# Neural-network predictions for materials that may not exist (not first-principles results)

When cadmium selenide (000$\bar{1}$) with a titanium diboride overlayer is calculated with ML-r²SCAN with HSE06 band edges (remark: this method failed a lab check), the Φ$_{Bn}$ is 0.0 eV.

When c-BN (001) with a LaZn overlayer is calculated with ML-r²SCAN with HSE06 band edges (remark: this method failed a lab check), the Φ$_{Bn}$ is 3.6 eV.

We ran ML-r²SCAN with HSE06 band edges on 6H-SiC (000$\bar{1}$) with a terbium overlayer (remark: this method failed a lab check; 4f levels left out) and found that its Φ$_{Bn}$ is 2.0 eV.

We ran ML-r²SCAN with HSE06 band edges on gallium nitride (0001) with an YRh overlayer (remark: this method failed a lab check) and found that its Φ$_{Bn}$ is 0.8 eV.

We ran ML-r²SCAN with HSE06 band edges on 3C-SiC (001) with a tantalum disilicide overlayer (remark: this method failed a lab check) and found that its Φ$_{Bn}$ is 0.4 eV.

We ran ML-r²SCAN with HSE06 band edges on silicon (001) with a nickel monoaluminide overlayer (remark: this method failed a lab check) and found that its Φ$_{Bn}$ is 0.5 eV.

When aluminum nitride (0001) with a TiIr overlayer is calculated with ML-r²SCAN with HSE06 band edges (remark: this method failed a lab check), the Φ$_{Bn}$ is 2.9 eV.

When 3C-SiC (110) with a tantalum trialuminide overlayer is calculated with ML-r²SCAN with HSE06 band edges (remark: this method failed a lab check), the Φ$_{Bn}$ is 0.6 eV.